{"compound": "C8H11N3O3S", "space_group": "P-1", "system": "S vacancy", "method": "ML-r²SCAN+rVV10 with HSE06 band edges", "remark": "further charges may be stable", "(0/1-) defect level above the top of the valence band [eV]": 3.38}
{"compound": "Si16O31", "space_group": "C2", "system": "Si_i", "method": "ML-DD-RSH-CAM", "remark": "further charges may be stable", "(0/1-) defect level above the top of the valence band [eV]": 7.04}
{"compound": "ordered Ga0.25Al0.75Sb", "space_group": "P-43m", "system": "Si_Ga", "method": "ML-r²SCAN+rVV10 with HSE06 band edges", "remark": "further charges may be stable", "(0/1-) defect level above the top of the valence band [eV]": 1.25}
{"compound": "MgSnAsP", "space_group": "I212121", "system": "Li_As", "method": "ML-HSE06", "remark": "further charges may be stable", "(0/1-) defect level above the top of the valence band [eV]": 1.18}